Estimates for ideal, clean interfaces

crystal	method	remark	work of separation [J/m^2]
film of hexagonal AlN (0001)A on hexagonal CaIn2P2 (0001)	estimated r2SCAN+rVV10	-	2.7
film of hexagonal ScTe (10-10) on hexagonal Sr (10-10)	estimated r2SCAN+rVV10	-	0.8
film of zinc-blende ZnTe (111)B on cubic PbS (111)	estimated r2SCAN+rVV10	-	0.6
film of hexagonal LaZn5 (11-21) on tetragonal Ti5Si4 (101)	estimated r2SCAN+rVV10	-	2.8
film of tetragonal InBi (102) on hexagonal Ru (0001)	estimated r2SCAN+rVV10	-	2.4
Ni (111)–Ta-terminated tungsten carbide-structured TaN (10−11) interface	estimated r2SCAN+rVV10	this method has passed no lab check, and failed one on pairs that react	4.6
Fm-3m YN(100) on Fm-3m SrSe(100)	estimated r2SCAN+rVV10	-	0.5
film of trigonal Ti6O (0001) on corundum-type Mg4Nb2O9 (0001)	estimated r2SCAN+rVV10	this method failed a lab check: work of separation	2.9
film of cubic NbN (100) on trigonal Ni2In3 (0001)	estimated r2SCAN+rVV10	-	1.4
film of fcc Rh (100) on hexagonal YB2 (10-11)	estimated r2SCAN+rVV10	-	4.3
film of C15 PrMg2 (111) on rhombohedral La2GeI2 (0001)	estimated r2SCAN+rVV10	this method failed a lab check: work of separation	0.6
film of hexagonal Be (0001) on cubic LuRh2 (111)	estimated r2SCAN+rVV10	-	4.4